ML-r2SCAN+rVV10 with HSE06 band edges predicts that bct In(101) on orthorhombic YCuS2(001) (remark: this method failed a lab check) has an electron injection barrier of 0.7 eV.
ML-r2SCAN+rVV10 with HSE06 band edges predicts that delafossite PtCoO2(01-12) on cubic CaF2(111) (remark: this method failed a lab check) has an electron injection barrier of 4.1 eV.
ML-r2SCAN+rVV10 with HSE06 band edges gives fcc Cu(100) on cubic ZrO2(111) (remark: this method failed a lab check) an electron injection barrier of 1.2 eV.
ML-r2SCAN+rVV10 with HSE06 band edges gives orthorhombic ScGe(111) on orthorhombic Ca2Ge(011) (remark: this method failed a lab check) an electron injection barrier of 0.6 eV.
ML-r2SCAN+rVV10 with HSE06 band edges predicts that P21/m Ta2Se3(10-1) on P-4m2 Ga2AsP(100) [zincblende (110)] (remark: this method failed a lab check) has an electron injection barrier of 1.2 eV.
ML-r2SCAN+rVV10 with HSE06 band edges gives fcc Cu(111) on monoclinic SrSiO3(11-1) (remark: this method failed a lab check) an electron injection barrier of 2.2 eV.
ML-r2SCAN+rVV10 with HSE06 band edges predicts that cubic ErSb(100) on cubic Cu3TaS4(100) (remark: this method failed a lab check; 4f levels left out) has an electron injection barrier of 0.9 eV.
ML-r2SCAN+rVV10 with HSE06 band edges gives α-W(100) on rhombohedral B6As(10-11), lattice match 2 (remark: this method failed a lab check) an electron injection barrier of 1.4 eV.
ML-r2SCAN+rVV10 with HSE06 band edges predicts that tetragonal Zr5Te4(110) on cubic ZnTe(110) (remark: this method failed a lab check) has an electron injection barrier of 0.9 eV.
ML-r2SCAN+rVV10 with HSE06 band edges gives trigonal Ta2C(10-10) on tetragonal ZnSnP2(110) (remark: this method failed a lab check) an electron injection barrier of 0.9 eV.
ML-r2SCAN+rVV10 with HSE06 band edges gives tetragonal FePd(101) on monoclinic Cu2GeS3(010) (remark: this method failed a lab check) an electron injection barrier of 0.3 eV.
ML-r2SCAN+rVV10 with HSE06 band edges predicts that hexagonal NdGa2(0001) on trigonal GeO2(10-11) (remark: this method failed a lab check; 4f levels left out) has an electron injection barrier of 0.1 eV.